Estimated by a model fitted to DFT

Calculations on Hf diffusing interstitially in O2Zr [P21/c, monoclinic] (monoclinic, triply positive) with surrogate DFT-r2SCAN yield a migration barrier of 2.38 eV.

Calculations on vacancy-assisted diffusion of substitutional Pt on Si sites in NiSi2 [Fm-3m, cubic] (fluorite-type) with ML-estimated DFT-r2SCAN yield a migration barrier of 1.87 eV.